K2Pb(AsO4)2 (P-3)
functional: ML-r²SCAN
density of states effective mass for electrons: 0.71 m0

K3Cd2CaF9 (P-3m1)
functional: ML-r²SCAN
density of states effective mass for electrons: 0.55 m0

Pb2CuUTe5 (Cmc21)
functional: ML-r²SCAN
density of states effective mass for electrons: 6.0 m0

KCuSe4 (P212121)
functional: ML-r2SCAN+rVV10
density of states effective mass for electrons: 1.90 m0

Rb2PuUO8 (P21/c)
functional: ML-r²SCAN
density of states effective mass for electrons: 15.6 m0

Mg2NpN3 (Cmc21)
functional: ML-r²SCAN
density of states effective mass for electrons: 6.5 m0

TaC10Co2H10Cl4 (P21/c)
functional: ML-r2SCAN+rVV10
density of states effective mass for electrons: 9.0 m0

Ba2HgSnS5 (Cmc21)
functional: ML-r2SCAN+rVV10
density of states effective mass for electrons: 0.28 m0

chiolite-type Na5Cr3F14
functional: ML-r2SCAN+U
density of states effective mass for electrons: 6.4 m0

RbWPuO6 (Imma)
functional: ML-r²SCAN
density of states effective mass for electrons: 2.29 m0

Cs4SrO4 (C2/m)
functional: ML-r²SCAN
density of states effective mass for electrons: 1.23 m0

HoV5Fe9O22 (P-1)
functional: ML-r2SCAN+U
density of states effective mass for electrons: 6.7 m0

NaGe3N4 (Pbca)
functional: ML-r2SCAN+rVV10
density of states effective mass for electrons: 0.35 m0

KCu2PSe4 (P3121)
functional: ML-r2SCAN+rVV10
density of states effective mass for electrons: 0.35 m0

CuAl5O8 (C2)
functional: ML-r2SCAN+rVV10
density of states effective mass for electrons: 0.46 m0

MgZr4O5(O2)2 (P2/c)
functional: ML-r2SCAN+U
density of states effective mass for electrons: 4.0 m0

Dy3CuSiSe7 (P63)
functional: ML-r²SCAN
density of states effective mass for electrons: 0.92 m0

LiCeNiF6 (P-31c)
functional: ML-r2SCAN+U
density of states effective mass for electrons: 28 m0

FrRb2Cu3Sb2 (R-3m)
functional: ML-r2SCAN+rVV10
density of states effective mass for electrons: 0.48 m0

Rb2Se (Fm-3m)
functional: ML-r2SCAN+rVV10
density of states effective mass for electrons: 0.33 m0

RbAgTiSe3 (C2/c)
functional: ML-r2SCAN+rVV10
density of states effective mass for electrons: 2.8 m0

CsKMnAuSe2 (I4/mmm)
functional: ML-r2SCAN+rVV10
density of states effective mass for electrons: 1.16 m0

LiNa2AcBr6 (R3)
functional: ML-r2SCAN+rVV10
density of states effective mass for electrons: 0.43 m0

Cs5KRb2F8 (Cmme)
functional: ML-r²SCAN
density of states effective mass for electrons: 0.48 m0

Ba2Be2O2TeS (P3m1)
functional: ML-r2SCAN+rVV10
density of states effective mass for electrons: 0.71 m0

K2PdCoF6 (Immm)
functional: ML-r2SCAN+U
density of states effective mass for electrons: 6.7 m0

CsRb5Ce3PuS12 (P2)
functional: ML-r2SCAN+rVV10
density of states effective mass for electrons: 16.4 m0

Cs13Te10NO6F (I222)
functional: ML-r2SCAN+rVV10
density of states effective mass for electrons: 6.4 m0

Dy2TeS2 (R3m)
functional: ML-r2SCAN+rVV10
density of states effective mass for electrons: 1.55 m0

Na3Sr3Sn3SbN4 (P-1)
functional: ML-r2SCAN+rVV10
density of states effective mass for electrons: 0.74 m0

Tl4MgTe3 (I4/mcm)
functional: ML-r2SCAN+rVV10
density of states effective mass for electrons: 0.37 m0

Ba2AlTaO6 (R-3m)
functional: ML-r²SCAN
density of states effective mass for electrons: 1.40 m0